Machine-learning estimates, not calculations

Calculations on F-43m AlP(110) on I-42d CuGaS2(110) with ML-estimated r2SCAN+rVV10 yield a separation work of 1.9 J/m2.
Calculations on a ZnO(0001)B/BAs(111)A stack with ML-estimated r2SCAN+rVV10 yield a separation work of 3.35 J/m2.